Rough figures, taken from calculations and perturbed at random.

If approximate HSE06 is used for a Ti_{Zr}-F_{i} pair in monoclinic ZrO2 (remark: the host may rearrange around Ti_Zr–F_i(0); Ti_Zr–F_i can rearrange into a lower defect; the host may rearrange around F_i(0); F_i can rearrange into a lower defect), the resulting binding energy for neutral pair from neutral constituents (isolated defects minus complex) is about -0.27 eV.
Approximate HSE06 predicts the barrier to migration in the [0 1 0] direction for W migration by the interstitial mechanism in Ga2O3 (C2/m, β-phase, charge +6) (remark: r2SCAN's barrier changed by +0.30 eV from the smaller supercell to the larger, so it may not be converged in the cell's size; The r2SCAN search in 90 sites also met a path whose top is at only about 1.7 eV) to be about 1.8 eV.
Our approximate r2SCAN estimate of the binding energy for Be_{Si}[2-] + Mg_{Si}[-] ⇌ (Be_{Si}-Mg_{Si})[3-] (isolated defects minus complex) for a Be_{Si}-Mg_{Si} pair in 4H-SiC is -0.29 eV.
Evaluating the upper bound for the barrier height of long-range 3-D migration for the indium–vacancy pair moving on the germanium sublattice in rutile GeO2 (net charge -5) (remark: The guest and the vacancy have formal charges of one sign, so they may repel, and be kept together only by the definition) with approximate r2SCAN gives about 2.98 eV.
In the case of an interfacial Si impurity occupying the Al, Ga or In site in the In0.5Al0.5P-on-In0.5Ga0.5P(001) heterostructure (1.55×10¹⁴ per cm²), the energy of segregation to the interface from within In0.5Al0.5P from approximate HSE06 is -0.15 eV.
Result for a La_{Zr}-La_{Zr} pair in zircon (ZrSiO4), approximate HSE06 level, metastable charge-state transition level (2+/+) referenced to the VBM: 0.24 eV.
For the antimony–vacancy pair moving on the silicon sublattice in 3C-SiC (singly positive, unpaired electrons: 2), the approximate r2SCAN max. ETS over solute jumps is 5.47 eV.
The value we adopt for the approximate r2SCAN change in the band offsets of Al0.25Ga0.75N relative to GaN of boron substituted for aluminum or gallium at the interface between Al0.25Ga0.75N and the GaN(0001) substrate (0.71×10¹⁴ per cm²) is about 0.0 eV.
Note on 1L WSi2N4 in contact with TiTe2: energy per unit area to separate the interface into unrelaxed slabs with approximate r2SCAN+rVV10 is about 0.34 J/m².
The entry for the BaF2(111)/WS2(0001) heterojunction records the approximate r2SCAN+rVV10 with HSE06 band edges VBO (BaF2 relative to WS2) as -3.7 eV.
At the approximate r2SCAN level, the binding energy for Ti_{Mo}[-] + V_{Mo}[-] ⇌ (Ti_{Mo}-V_{Mo})[2-] (isolated defects minus complex) for Ti on Mo's site next to a vacancy of Mo in 2H-MoS2 (P63/mmc) is 0.58 eV.
Going by approximate r2SCAN+rVV10 with HSE06 band edges, the CBO (InP relative to Sb2AsS2) for the InP(100)/Sb2AsS2(20-1) heterojunction should be about 0.57 eV.
Based on approximate r2SCAN+rVV10 with HSE06 band edges, the CBO (ZrO2 relative to SiO2) for the tetragonal ZrO2(001)/SiO2(001) (P41212) heterojunction is estimated at -1.64 eV.
Approximate HSE06 predicts the Em in the (0 0 1) plane for Na migration by the interstitial mechanism in AlN (P63mc, wurtzite, charge +1) (remark: r2SCAN's barrier changed by +0.40 eV from the smaller supercell to the larger, so it may not be converged in the cell's size) to be 1.4 eV.
